Machine-learning estimates, not calculations

According to ML-r2SCAN, mobile interstitial N [+5] in HfO2 (polar orthorhombic) has a long-range migration barrier of 1.06 eV.
At the ML-HSE06 level, Ni on interstitial sites carrying total charge 0 in LaAlO3 (space group R-3c) (rhombohedral) shows a long-range migration barrier of 0.99 eV.
At the ML-predicted r2SCAN level, La migration by the interstitial mechanism in Cu2O (space group Pn-3m) (cuprite, charge +3) shows a migration energy of 0.85 eV.
At the ML-r2SCAN level, O on P moving with a neighbouring V_P carrying total charge -2 in zinc-blende GaP shows a migration barrier of 2.85 eV.
According to estimated r2SCAN, interstitial iron diffusion in GaAs (space group F-43m) (zinc-blende, charge +3) has a rate-limiting migration barrier of 0.83 eV.
According to ML-r2SCAN, the 0 state of C-site Ti with an adjacent C vacancy in SiC (space group P63mc) (4H) has a long-range migration barrier of 4.44 eV.
According to ML-r2SCAN, interstitial N diffusion in HfSiO4 (space group I41/amd) (zircon-type, charge +1) has a migration barrier of 2.03 eV.
At the ML-predicted r2SCAN level, the -1 state of As(Ga) diffusing via V(Ga) in Ga2O3 (space group C2/m) (β-phase) shows a rate-limiting migration barrier of 3.13 eV.
According to surrogate HSE06, substitutional B on the Ga sublattice diffusing with a Ga vacancy in charge state -2 in zinc-blende GaSb has a hopping barrier for long-range diffusion of 2.19 eV.
According to ML-r2SCAN, the interstitial Br atom with charge +1 in rutile SnO2 has a migration barrier of 0.49 eV.
At the estimated HSE06 level, interstitial B atoms with charge +1 in bixbyite In2O3 shows a migration enthalpy of 1.81 eV.
At the ML-r2SCAN level, the +2 state of Pd interstitial in Si (space group Fd-3m) (diamond-cubic) shows a long-range migration barrier of 0.68 eV.
According to ML-estimated HSE06, Br migration by the interstitial mechanism in GaN (space group P63mc) (wurtzite, charge +3) has an energy barrier for diffusion (excluding formation) of 1.48 eV.
According to surrogate r2SCAN, interstitially diffusing Ag in the +3 charge state in TiO2 (space group P42/mnm) (rutile) has a migration barrier of 0.66 eV.
According to surrogate r2SCAN, Cd migration by the vacancy mechanism in Ge (space group Fd-3m) (diamond-cubic, on Ge's site, paired with a vacancy of Ge, charge -2) has a migration enthalpy of 1.25 eV.
At the ML-predicted r2SCAN level, substitutional Br on the N sublattice diffusing with a N vacancy in rock-salt ZrN shows an energy barrier for diffusion (excluding formation) of 3.87 eV.